compound, symmetry, theory, result
K2NiN2O4Cl2, Cmce, ML-DFT (r2SCAN), m_h* along c 2.58 m_0
Sn9Zn3Sr, C2/m, ML-DFT (r2SCAN), CIELAB lightness 89.7
K2AgIrBr6, R-3, ML-r²SCAN+rVV10, ab-plane hole mass 1.74 m_0
WCr8AlC6, P63/mmc, ML-DFT (r2SCAN), light transmittance τ_v of a 10 nm layer 20.3 %